Estimates, from a fitted model

# ML-estimated formation energy [eV/atom]; ML-estimated bulk modulus [GPa]; ML-estimated melting point [K]; ML-estimated θ_D [K]; ML-estimated highest zone-center phonon frequency [THz]
BaCl2(Ag2O)2 (P21/c): -1.1 45.7 968 164 14
Re1 Si4 (P6₃/mmc): -0.23 179 1692 556 14
Ba1 Ni1: -0.05 29.2 1007 152 6.4
Fe₀.₉₇Mo₀.₀₃As₂.₉₂: -0.20 117 1191 401 10
Br6 Cs2 Na1 Tb1: -2.2 16.5 1056 145 5.8
B1 C2 F8 Rb1 (P2₁/m): -2.3 8.6 332 182 44
RbPbBr₀.₅Cl₂.₅: -1.6 18.9 736 145 5.7
Mn1 N2: 0.06 104 1170 490 40
Li3 Sb1 Se3 (Pnma): -1.0 25.7 897 221 10
S6 Sn2: -0.49 28.4 912 239 13
Ge1 Na8 Te6: -0.9 19.2 955 170 7.0
Ag6 Cs4 S5: -0.70 21.1 992 137 9.3
B1 Br1 O3 Si1: -2.5 33.2 921 375 40
Ni7 Se3: -0.24 127 1124 307 8.4
Cu1 P1 Se2: -0.16 46.3 767 240 11
Ti₅.₅Ru₀.₅O: -1.0 153 1778 403 14